Machine-learning estimates, not calculations

With surrogate HSE06, we obtain for a V_Hf vacancy beside a Cd_Hf substitution in monoclinic HfO2 in P21/c a binding energy with pair and constituents neutral of 1.14 eV.
Calculations on Ge on Ga's site next to Se on O's site in β-Ga2O3 with surrogate HSE06 yield a binding energy evaluated at the host's own trapped hole's level of -1.54 eV.